Surrogate-model predictions for possibly hypothetical materials (not first-principles results):

## GaMg$_{2}$Rh$_{9}$ [P4/mmm, No. 123]
ML-DFT (r2SCAN) results
bulk modulus: 207 GPa

## ordered LiGa$_{0.25}$Al$_{0.75}$O$_{2}$ [R$\bar{3}$m, No. 166]
ML-DFT (r2SCAN) results
bulk modulus: 155 GPa

## KLi$_{2}$Sb [P6$_{3}$/mmc, No. 194]
ML-r²SCAN+rVV10 results
bulk modulus: 20.6 GPa

## AgCuF$_{6}$ [P$\bar{1}$, No. 2]
ML-r²SCAN+rVV10 results
bulk modulus: 42.8 GPa

## Ag2Sb4O11 [C2/m]
ML-DFT (r2SCAN) results
bulk modulus: 113 GPa

## ordered W$_{0.0625}$Mo$_{1.9375}$O$_{3}$ [R3, No. 146]
ML-r²SCAN+U results
bulk modulus: 194 GPa

## Pt$_{13}$Sn$_{2}$Sc$_{12}$Li$_{2}$ [P2/m, No. 10]
ML-DFT (r2SCAN) results
bulk modulus: 127 GPa

## ordered ZnSe$_{0.25}$S$_{0.75}$ [P$\bar{4}$3m, No. 215]
ML-DFT (r2SCAN) results
bulk modulus: 74 GPa